# Approximate values from a learned model for materials that may not exist (not simulated directly)

We ran ML-HSE06 hybrid DFT on the (10-11) surface plane of NiAu2F8 (R-3c) (from the bulk band edges) and found that its EA is 6.82 eV.